The following values are all machine-learning estimates of the named functional's results, rather than calculations or measurements. Some random noise has been added.

For the pair binding energy of the nearest-neighbour pair of Sr at a site normally held by Ge and one Ru atom in place of a host Ge atom in Ge (remark: all defects neutral), ML-estimated HSE06 yields 1.84 eV.
For the association energy (energy released on pairing, with all species neutral) for a defect pair in Ge (Fd-3m) with interstitial W next to the Li_i defect, the ML-estimated HSE06 value is 0.4 eV.
Note that the ML-estimated HSE06 defect-pair binding energy (all species neutral, positive for attraction) for germanium with one F atom in place of a host Ge atom sitting right next to interstitial Co is about 1.7 eV.
Evaluating the trapping energy (energy released when the neutral cluster binds one more neutral interstitial) for the Cr interstitial added to the Al4V complex in silicon with ML-estimated HSE06 gives 1.8 eV.
Q: What is the ML-estimated HSE06 total binding energy (fully separated minus clustered, neutral charge states throughout) for a vacancy whose nearest neighbours include one As and two Se in Si? A: about 7.40 eV.
The short answer is that the ML-estimated HSE06 interstitial-to-cluster binding energy for the O interstitial held at a vacancy decorated with two N on adjacent substitutional sites in Ge (remark: all defects neutral) is 2.1 eV.
Property: association energy (energy released on pairing, with all species neutral); system: the Ag interstitial adjacent to P at a site normally held by Si in SiGe; ML-estimated HSE06 value: about 0.2 eV.
ML-estimated HSE06 | the complex formed when interstitial F joins a monovacancy with one Ga substituted in its first shell in silicon | trap binding energy (last interstitial only, all species neutral, positive if trapped) | 2.86 eV
Method: ML-estimated HSE06; property: binding energy (separated minus paired, all defects neutral); structure: a single B interstitial adjacent to As substituting for Si in SiGe (F-43m); value: 0.49 eV.
The short answer is that the ML-estimated HSE06 pair binding energy (energy of the isolated neutral defects minus that of the neutral pair) for a pair of adjacent defects in SiGe (F-43m) comprising one Pt atom in place of a host Ge atom and interstitial N is 1.1 eV.
ML-estimated HSE06 | a single P atom replacing Si paired with a single Cr interstitial at nearest-neighbour distance in Si (Fd-3m) (remark: all defects neutral) | pairwise binding energy | about 0.5 eV
This section concerns the 1NN complex of Pd at an interstitial site with the O interstitial in Si, whose neutral binding energy (referenced to the two isolated neutral defects, positive if pairing is favoured) in ML-estimated HSE06 is 0.5 eV.
When a defect pair in Si with the Au_Si substitutional defect next to the C_Si substitutional defect is treated with ML-estimated HSE06, the neutral-state binding energy is 0.4 eV.
